Learned estimates of DFT results for possibly hypothetical materials:

We ran ML-r2SCAN+rVV10 shifted to the HSE06 gap on NpTlAgTe4WS [Cmcm] and found that its n∞ is 3.50.
We ran ML-r2SCAN shifted to the HSE06 gap on distrontium silicide [Fm-3m, cubic] and found that its n∞ is 3.11.
We ran ML-r2SCAN+rVV10 shifted to the HSE06 gap on Al7Se10 [R32] and found that its n∞ is 2.35.
We ran ML-r2SCAN+U shifted to the HSE06 gap on BaNi(SO4)2 [P-1, triclinic] and found that its n∞ is 1.66.